These calculated values have been blurred a little, so none is exact.

System: Ga- or In-site Zn at the In₀.₂₅Ga₀.₇₅As-on-GaAs(001) interface (1.56×10¹⁴ cm⁻²); functional: approximate r2SCAN; energy relative to the main interface site (in place of Ga, in the third atomic layer of GaAs): about 0.12 eV.
For Tl in Au at 450 K, the approximate r2SCAN segregation energy at the deepest site is -0.64 eV.
Estimated electron barrier from the first layer into the second for a BaTiO₃/SrHfO₃ heterostructure grown on BaTiO₃(001) (remark: this method failed a lab check: barrier for electrons) (approximate dielectric-dependent hybrid + spin-orbit coupling): 2.44 eV.
Note that the approximate r2SCAN vacancy formation energy for Sn migration by the vacancy mechanism in Pt (Fm-3m, fcc, on Pt's site, paired with a vacancy of Pt) is 0.5 eV.
The approximate r2SCAN functional places the unrelaxed work of separation for a Ta₃Ba gate electrode on amorphous SiO₂ (remark: a learned potential made the glass) at 1.75 J/m².
For Tl in Cu at 650 K, we find the approximate r2SCAN segregation energy at the deepest site to be -1.3 eV.
Our approximate r2SCAN estimate of the solute-vacancy binding energy (positive if they attract) for vacancy-assisted diffusion of substitutional Mn on Au sites in fcc gold is about 0.1 eV.
Estimated upper bound on the migration barrier (in all three dimensions) for diffusion of interstitial W in polar orthorhombic hafnium dioxide (q=+2) (approximate r2SCAN): about 3.87 eV.
